Estimates for ideal, clean interfaces

Task: estimate the estimated r2SCAN+rVV10 result for Pm-3m TiIr3(110) on P4/mmm TaRu(101).
Answer: W_sep 5.6 J/m^2

Q: What does estimated r2SCAN+rVV10 give for Ni(111) deposited on TiC(110) (remark: this method has passed no lab check, and failed one on pairs that react)?
A: The W_sep is 4.8 J/m^2.

Q: What does estimated r2SCAN+rVV10 give for Pm-3m YbPd(110) on I-42d CuGaS2(101) (remark: this method failed a lab check: work of separation)?
A: The W_sep is 2 J/m^2.

Q: What does estimated r2SCAN+rVV10 give for a Ni3Sn4(100) [C2/m]/NdSe(100) [Fm-3m] junction?
A: The W_sep is 2 J/m^2.

Q: What does estimated r2SCAN+rVV10 give for a Ba2ZrS4(001) [I4/mmm]/CdS(11-20) [P6_3mc] junction?
A: The W_sep is 0.8 J/m^2.

Task: estimate the estimated r2SCAN+rVV10 result for a Gd2BiO2(103) [I4/mmm]/Ni3S2(01-12) [R32] junction.
Answer: W_sep 1.7 J/m^2

Q: What does estimated r2SCAN+rVV10 give for a RuS2(100) [Pa-3]/SrO(100) [Fm-3m] junction?
A: The W_sep is 0.6 J/m^2.

Q: What does estimated r2SCAN+rVV10 give for Ba(110) on Si-ended Mo5Si3(110) (W5Si3 structure) (remark: this method has passed no lab check, and failed one on pairs that react)?
A: The W_sep is 1.9 J/m^2.

Q: What does estimated r2SCAN+rVV10 give for Fm-3m Co(100) on R-3 Mo3Te4(01-12)?
A: The W_sep is 1.3 J/m^2.

Q: What does estimated r2SCAN+rVV10 give for a BiTi8O7(010) [Cmmm]/TiB2(0001) [P6/mmm] junction?
A: The W_sep is 3.7 J/m^2.

Task: estimate the estimated r2SCAN+rVV10 result for a MoTe2(001) [P2_1/m]/ScVO4(100) [I4_1/amd] junction (remark: this method failed a lab check: work of separation).
Answer: W_sep 0.4 J/m^2

Q: What does estimated r2SCAN+rVV10 give for Ba(110) deposited on NiSi2(110) (remark: this method has passed no lab check, and failed one on pairs that react)?
A: The W_sep is 1.9 J/m^2.

Task: estimate the estimated r2SCAN+rVV10 result for Fm-3m BaS(100) on P213 RuSi(110).
Answer: W_sep 0.9 J/m^2

Task: estimate the estimated r2SCAN+rVV10 result for a Co(100) [Fm-3m]/Ta2O5(110) [C2/c] junction (remark: this method failed a lab check: work of separation).
Answer: W_sep 1.2 J/m^2

Task: estimate the estimated r2SCAN+rVV10 result for I4/mmm MoSi2(001) on Cmce Ga(001).
Answer: W_sep 1.8 J/m^2

Task: estimate the estimated r2SCAN+rVV10 result for a RbNdSe2(0001) [R-3m]/Fe2O3(0001) [R-3c] junction.
Answer: W_sep 0.7 J/m^2

Q: What does estimated r2SCAN+rVV10 give for a Rh(111) [Fm-3m]/MnAs(10-10) [P6_3/mmc] junction?
A: The W_sep is 3 J/m^2.

Task: estimate the estimated r2SCAN+rVV10 result for a LaScO3(100) [Pnma]/La2TiO5(100) [Pnma] junction.
Answer: W_sep 1.9 J/m^2

Q: What does estimated r2SCAN+rVV10 give for a ZrSi2(021) [Cmcm]/Cr2AlC(0001) [P6_3/mmc] junction?
A: The W_sep is 4.4 J/m^2.

Q: What does estimated r2SCAN+rVV10 give for a Co2MnSn(100) [Fm-3m]/TbHg(100) [Pm-3m] junction?
A: The W_sep is 3.6 J/m^2.

Q: What does estimated r2SCAN+rVV10 give for a TaAs2(10-1) [C2/m]/YAg(111) [Pm-3m] junction?
A: The W_sep is 2.6 J/m^2.

Task: estimate the estimated r2SCAN+rVV10 result for Pm-3m Rb3AuO(110) on Pbca ZnAs(010).
Answer: W_sep 0.5 J/m^2

Task: estimate the estimated r2SCAN+rVV10 result for a SiO2(101) [P4_12_12]/Ba5Nb4O15(0001) [P-3m1] junction.
Answer: W_sep 1 J/m^2

Task: estimate the estimated r2SCAN+rVV10 result for Ag(111) on Ti-ended Ti3AlC2(0001) (312 MAX structure) (remark: this method has passed no lab check, and failed one on pairs that react).
Answer: W_sep 3.3 J/m^2

Task: estimate the estimated r2SCAN+rVV10 result for I-4 Ni3P(110) on P63/mmc Tc(10-11).
Answer: W_sep 4.1 J/m^2

Task: estimate the estimated r2SCAN+rVV10 result for Cmcm Pd3Te2(010) on Fm-3m Au(100).
Answer: W_sep 2 J/m^2

Q: What does estimated r2SCAN+rVV10 give for a NbGe2(10-11) [P6_222]/ThNi2(10-11) [P6/mmm] junction?
A: The W_sep is 3 J/m^2.

Task: estimate the estimated r2SCAN+rVV10 result for a Ta5B6(010) [Cmmm]/Nb2Se(001) [C2/m] junction.
Answer: W_sep 2.3 J/m^2

Task: estimate the estimated r2SCAN+rVV10 result for an YZn(100) [Pm-3m]/V3Sn(100) [Pm-3n] junction.
Answer: W_sep 3.5 J/m^2

Q: What does estimated r2SCAN+rVV10 give for a PtS(100) [P4_2/mmc]/LaAsTe(101) [Pnma] junction?
A: The W_sep is 1.4 J/m^2.

Q: What does estimated r2SCAN+rVV10 give for a Sc5Ge3(0001) [P6_3/mcm]/CaMg2Sb2(0001) [P-3m1] junction (remark: this method failed a lab check: work of separation)?
A: The W_sep is 2.1 J/m^2.

Q: What does estimated r2SCAN+rVV10 give for P-43m Cu3VSe4(100) on Pm-3m SrTiO3(100)?
A: The W_sep is 1 J/m^2.